Compound & Symmetry & System & Theory & Result \\
\hline
AlGeP3 & Pnma & (001) surface & ML-r²SCAN & predicted surface band gap 0.30 eV \\
Cr5Pb & P-3m1, trigonal & - & ML-GGA-PBEsol & saturation magnetization 0.013 T \\
Sc3Sb5 & Cmcm, orthorhombic & - & ML-r²SCAN & R(650 nm) 56.0 % \\
CaAl24Ni4Sn2 & I4/mmm, tetragonal & - & ML-r²SCAN & density of states at the Fermi level 0.387 per eV per atom \\
TiBeSi & P6_3/mmc, hexagonal & - & ML-r²SCAN & magnetization M 0.000 μB per atom \\
ordered Ba2CrW0.5Mo0.5O6 & R-3m, rhombohedral & - & ML-r2SCAN+U & linear pressure coefficient of Eg -11 meV/GPa \\
LaAlPdGa2 & I-4m2, tetragonal & - & ML-r²SCAN & lowest bare plasma energy over all polarisations 4.42 eV \\
Cs2Ru(MgO)(C2O4)Cl3 & P-1, triclinic & - & ML-r²SCAN & average elastic wave velocity vm 1.86 km/s \\
Ca3MgNp2N6 & C2/m & neutral Ca vacancy, Ca-rich & ML-r²SCAN & unrelaxed defect formation energy 6.3 eV \\
PdCu3Zn4 & I4/mmm & - & ML-r²SCAN & Debye temperature TD 306 K \\
Ta2Cr3Co4 & C2/m & - & ML-r²SCAN & maximum atomic magnetic moment μ_max 2.28 μB \\
Fe2PtSi & P4/mmm & - & ML-r²SCAN & ε″ (interband, 2 eV) 18.3 \\